formula	space group	case	method	remark	result
C16H12N6Pd	P21/c	temperature: 300	ML-r2SCAN+rVV10	-	mean κ_lat at 300 K with no phonon–isotope scattering (r2SCAN phonon BTE) 1.4 W/(m K)
Y3CuZrSe7	P6_3	Sb at the Zr position	ML-DFT-HSE06	further charges may be stable	ε(1-/0) − E_v 0.9 eV